Properties predicted by machine learning for materials that may not exist (not first-principles results).

Zn5TeSe4 [Pc] by ML-r2SCAN with spin–orbit coupling → conduction spin splitting 0.0 meV
Ge4OSe3 [Pmn21] by ML-r2SCAN with spin–orbit coupling → conduction spin splitting 1.8 meV
FrTlICl2 [P21/m] by ML-r2SCAN with spin–orbit coupling → conduction spin splitting 0.0 meV
Pb2LiNaI4Br2 [C2/c] by ML-r2SCAN with spin–orbit coupling → conduction spin splitting 0.0 meV
YBaLiS3 [Cmcm] by ML-r2SCAN with spin–orbit coupling → conduction spin splitting 0.0 meV
C6H8CdO10Se2 [P21/c] by ML-r2SCAN with spin–orbit coupling → conduction spin splitting 0.0 meV
Ba4NaB10O18ClF2 [P21/c] by ML-r2SCAN with spin–orbit coupling → conduction spin splitting 0.0 meV
SrBaSeO [P4/mmm] by ML-r2SCAN with spin–orbit coupling → conduction spin splitting 0.0 meV
RaY2O(BO3)2 [R32] by ML-r2SCAN with spin–orbit coupling → conduction spin splitting 0.0 meV
Rb3SbSe4 [Pnma] by ML-r2SCAN with spin–orbit coupling → conduction spin splitting 0.0 meV
Cs5At2HI2 [P21] by ML-r2SCAN with spin–orbit coupling → conduction spin splitting 0.0 meV
Sc2Li2SeS3 [P212121] by ML-r2SCAN with spin–orbit coupling → conduction spin splitting 0.0 meV
B8H10O8 [P21/c] by ML-r2SCAN with spin–orbit coupling → conduction spin splitting 0.0 meV
CoSrF5 [P-1] by ML-r2SCAN with spin–orbit coupling → conduction spin splitting 0.0 meV
RhScSrRbO6 [P21/m] by ML-r2SCAN with spin–orbit coupling → conduction spin splitting 0.0 meV
K7Sn5H9F16 [R3] by ML-r2SCAN with spin–orbit coupling → conduction spin splitting 4.3 meV
GaPdAgO4 [Imma] by ML-r2SCAN with spin–orbit coupling → conduction spin splitting 0.0 meV
Pr3Sb5O12 [I-43m] by ML-r2SCAN with spin–orbit coupling → conduction spin splitting 1.4 meV
Ca2(OH)2IF [Cm] by ML-r2SCAN with spin–orbit coupling → conduction spin splitting 0.0 meV
Nb3RbO8 [Cmcm] by ML-r2SCAN with spin–orbit coupling → conduction spin splitting 0.0 meV
Ba2MgZnO2Te2 [P3m1] by ML-r2SCAN with spin–orbit coupling → conduction spin splitting 2.9 meV
Cd3SnTe4 [I-42m] by ML-r2SCAN with spin–orbit coupling → conduction spin splitting 0.4 meV
RbCuBrCl2 [C2/m] by ML-r2SCAN with spin–orbit coupling → conduction spin splitting 0.0 meV
Ca2Bi2O5 [P-421c] by ML-r2SCAN with spin–orbit coupling → conduction spin splitting 22.4 meV
RhInSr3O6 [R-3c] by ML-r2SCAN with spin–orbit coupling → conduction spin splitting 0.0 meV
Zn2Ba7Sb4As2 [P321] by ML-r2SCAN with spin–orbit coupling → conduction spin splitting 0.1 meV
PtK3H5 [P4/mbm] by ML-r2SCAN with spin–orbit coupling → conduction spin splitting 0.0 meV
CsLiCeI6 [P-31c] by ML-r2SCAN with spin–orbit coupling → conduction spin splitting 0.0 meV
BaSr2Pu3N6 [P1] by ML-r2SCAN with spin–orbit coupling → conduction spin splitting 5.7 meV
NiMg2SrH8 [P-3m1] by ML-r2SCAN with spin–orbit coupling → conduction spin splitting 0.0 meV
VBaO3Br [Pnma] by ML-r2SCAN with spin–orbit coupling → conduction spin splitting 0.0 meV
Cs4GeO4 [P-1] by ML-r2SCAN with spin–orbit coupling → conduction spin splitting 0.0 meV